CrAl₂₀NbLa [P4mm, tetragonal]; ML-DFT-PBEsol; electron-phonon resistivity at 300 K: 36.9 micro-ohm cm
Ag₁₅Ga₂₅La₄Ac₆ [P4mm, tetragonal]; ML-DFT-r2SCAN; electron-phonon resistivity at 300 K: 48 micro-ohm cm
MoZrN [P4/nmm, tetragonal]; ML-DFT-r2SCAN; electron-phonon resistivity at 300 K: 17.9 micro-ohm cm
Ir₅Ni₂Y₂ [R3̄m, rhombohedral]; ML-DFT-PBEsol; electron-phonon resistivity at 300 K: 78 micro-ohm cm
W3Cu4Si4 [Immm]; ML-DFT-r2SCAN; electron-phonon resistivity at 300 K: 41.0 micro-ohm cm
InCuZr₂ [P4/mmm, tetragonal]; ML-DFT-r2SCAN; electron-phonon resistivity at 300 K: 37.7 micro-ohm cm
BiTa₃ [P4/nmm, tetragonal]; ML-DFT-r2SCAN; electron-phonon resistivity at 300 K: 57 micro-ohm cm
Cd₉Ag₂Ca [I4₁/amd, tetragonal]; ML-DFT-r2SCAN; electron-phonon resistivity at 300 K: 23.0 micro-ohm cm
Ti2P [I41/amd]; ML-DFT-r2SCAN; electron-phonon resistivity at 300 K: 54 micro-ohm cm
MgLa₂Ge₂ [P4/mbm, tetragonal]; ML-DFT-PBEsol; electron-phonon resistivity at 300 K: 65 micro-ohm cm
InPt₂Sc₂ [P4/mbm, tetragonal]; ML-DFT-r2SCAN; electron-phonon resistivity at 300 K: 31.2 micro-ohm cm
chromium disulfide [Immm, orthorhombic]; ML-DFT-PBEsol; electron-phonon resistivity at 300 K: 73 micro-ohm cm